Task: estimate the ML-HSE result for BaP2O6 (20-1) (space group C2/m) (from the bulk band edges).
Answer: IP 9.37 eV

Q: What does ML-r²SCAN give for the (001) surface of KVO2(SO4)·3H2O (space group P21) (from the bulk band edges)?
A: The IP is 7.55 eV.

Task: estimate the ML-r²SCAN result for the (101) surface of ZnGeP2 (space group I-42d) (from the bulk band edges).
Answer: IP 4.86 eV

Q: What does ML-HSE give for Mo2CaO7 (001) (space group P21/c) (from the bulk band edges)?
A: The IP is 9.31 eV.

Q: What does ML-r²SCAN give for Sr7NbB6O18 (3-2-12) (space group R-3) (from the bulk band edges)?
A: The IP is 3.06 eV.

Q: What does ML-HSE give for Mo2La5O12 (100) (space group C2/m) (from the bulk band edges)?
A: The IP is 2.55 eV.

Q: What does ML-r²SCAN give for Sr3LaB3O9 (10-14) (space group R-3) (from the bulk band edges)?
A: The IP is 5.48 eV.

Task: estimate the ML-HSE result for Nb2Bi4O11 (100) (space group P-1) (from the bulk band edges).
Answer: IP 6.50 eV

Q: What does ML-HSE give for Ra2OTe (001) (space group P4/nmm) (from the bulk band edges)?
A: The IP is 4.36 eV.

Q: What does ML-HSE give for the (110) surface of NaNbO3 (space group Pmn21) (from the bulk band edges)?
A: The IP is 7.66 eV.

Q: What does ML-HSE give for FeLiP2O7 (010) (space group P1) (from the bulk band edges)?
A: The IP is 9.04 eV.

Q: What does ML-r²SCAN give for RbSbO3 (0001) (space group P6322) (from the bulk band edges)?
A: The IP is 3.96 eV.

Q: What does ML-r²SCAN give for CaNb2O11P2 (01-114) (space group R-3c) (from the bulk band edges)?
A: The IP is 8.72 eV.

Q: What does ML-r²SCAN give for MnTe (100) (space group Fm-3m) (from the bulk band edges)?
A: The IP is 4.40 eV.

Q: What does ML-r²SCAN give for Y2HgO4 (100) (space group Fd-3m) (from the bulk band edges)?
A: The IP is 5.30 eV.

Task: estimate the ML-r²SCAN result for MoZrCs2O6 (211) (space group Fm-3m) (from the bulk band edges).
Answer: IP 5.61 eV

Task: estimate the ML-r²SCAN result for the (100) surface of Sr2CdO2Br2 (space group C2/m) (from the bulk band edges).
Answer: IP 6.15 eV

Task: estimate the ML-r2SCAN+rVV10 result for Au3TlS2 (010) (space group Ima2) (from the bulk band edges).
Answer: IP 5.53 eV

Task: estimate the ML-HSE result for C10H10F2O4S2 (010) (space group P-1) (from the bulk band edges).
Answer: IP 6.42 eV

Q: What does ML-HSE give for Mn2BaF6 (11-21) (space group P-31m) (from the bulk band edges)?
A: The IP is 6.29 eV.

Task: estimate the ML-r2SCAN+rVV10 result for AgLi3Sb4S8 (100) (space group P2/c) (from the bulk band edges).
Answer: IP 4.92 eV

Task: estimate the ML-r2SCAN+U result for TiMnBa2O6 (111) (space group Fm-3m) (from the bulk band edges).
Answer: IP 4.28 eV

Task: estimate the ML-r²SCAN result for the (110) surface of Gd3B5O12 (space group Ia-3d) (from the bulk band edges).
Answer: IP 7.05 eV

Task: estimate the ML-HSE result for WCaO4 (101) (space group I41/amd) (from the bulk band edges).
Answer: IP 7.33 eV